ML-r2SCAN meta-GGA predicts that amorphous Co₅₄Al₂₆Cr₁₁Ta₉ alloy (at.%) (remark: a learned potential made the glass; the modulus is about 15% above a fully relaxed glass's) has a Young's modulus of 156 GPa.
ML-r2SCAN+rVV10 gives a-(CaO)₀.₇₅₄(Al₂O₃)₀.₁₄₃(TiO₂)₀.₁₀₃ (remark: a learned potential made the glass) a Young's modulus of 81 GPa.
ML-r2SCAN+rVV10 predicts that a-Si₀.₄₆Al₀.₄₂B₀.₁₂O₀.₈₁₂N₀.₆₁₂ (remark: a learned potential made the glass) has a Young's modulus of 158 GPa.
ML-r2SCAN+rVV10 predicts that a-Si₆₃N₃₇ (at.%, mass density 2.854 g cm⁻³) (remark: a learned potential made the glass) has a Young's modulus of 194 GPa.
ML-r2SCAN+rVV10 predicts that a-Ga₁₀As₂₁Se₆₉ (at.%) (remark: a learned potential made the glass) has a Young's modulus of 17.0 GPa.
ML-r2SCAN+rVV10 gives amorphous Sn32Zn28Mg25Ga15 oxide (remark: a learned potential made the glass) a Young's modulus of 119 GPa.
ML-r2SCAN meta-GGA predicts that a-Zr₅₉N₄₁ (at.%) (remark: a learned potential made the glass; the modulus is about 15% above a fully relaxed glass's) has a Young's modulus of 175 GPa.
ML-r2SCAN+rVV10 gives amorphous Sn42Te29Se29 (remark: a learned potential made the glass) a Young's modulus of 24.4 GPa.
ML-r2SCAN meta-GGA predicts that a-Co₄₆Mo₁₂B₄₂ (at.%) (remark: a learned potential made the glass; the modulus is about 15% above a fully relaxed glass's) has a Young's modulus of 234 GPa.
ML-r2SCAN+rVV10 predicts that a-Si₆₄C₃₆ (at.%, mass density 2.380 g cm⁻³) (remark: a learned potential made the glass) has a Young's modulus of 158 GPa.
ML-r2SCAN+rVV10 predicts that a-Al₀.₅₅Si₀.₂₉Ca₀.₁₆O₁.₂₁₇N₀.₂₃₂ (remark: a learned potential made the glass) has a Young's modulus of 120 GPa.
ML-r2SCAN+rVV10 gives amorphous Ge31Ga23Te46 (remark: a learned potential made the glass) a Young's modulus of 36.7 GPa.
ML-r2SCAN+rVV10 gives a-(CaO)₀.₅₇₁(Al₂O₃)₀.₂₄₂(SiO₂)₀.₁₈₆ (remark: a learned potential made the glass) a Young's modulus of 85 GPa.
ML-r2SCAN meta-GGA predicts that amorphous Fe₇₃Ga₁₆Zr₆P₅ alloy (at.%) (remark: a learned potential made the glass; the modulus is about 15% above a fully relaxed glass's) has a Young's modulus of 127 GPa.
ML-r2SCAN meta-GGA gives amorphous Mo45Cu26Mg29 (remark: a learned potential made the glass; the modulus is about 15% above a fully relaxed glass's) a Young's modulus of 98 GPa.
ML-r2SCAN+rVV10 predicts that amorphous Ge27P16Te48S9 (remark: a learned potential made the glass) has a Young's modulus of 23.7 GPa.
ML-r2SCAN+rVV10 gives a-(HfO₂)₀.₅₈₂(Sc₂O₃)₀.₂₄₈(Al₂O₃)₀.₀₉₂(La₂O₃)₀.₀₇₈ (remark: a learned potential made the glass) a Young's modulus of 133 GPa.
ML-r2SCAN+rVV10 predicts that amorphous Au46Ti38Zr9In7 oxide (remark: a learned potential made the glass) has a Young's modulus of 82 GPa.
ML-r2SCAN+rVV10 predicts that amorphous Ni65Ta18B17 oxide (remark: a learned potential made the glass) has a Young's modulus of 95 GPa.
ML-r2SCAN+rVV10 predicts that amorphous Hf38Si28Au24Li10 oxide (remark: a learned potential made the glass) has a Young's modulus of 89 GPa.
ML-r2SCAN+rVV10 gives a-(La₂O₃)₀.₇₂₄(HfO₂)₀.₂₇₆ (remark: a learned potential made the glass) a Young's modulus of 85 GPa.
ML-r2SCAN+rVV10 gives a-Ta₇₁H₂₉ (at.%, mass density 2.110 g cm⁻³) (remark: a learned potential made the glass) a Young's modulus of 166 GPa.
ML-r2SCAN+rVV10 predicts that a-Ge₁₃Si₅₀Te₃₇ (at.%) (remark: a learned potential made the glass) has a Young's modulus of 43.2 GPa.
ML-r2SCAN+rVV10 gives amorphous Ni43Ge40W17 oxide (remark: a learned potential made the glass) a Young's modulus of 61 GPa.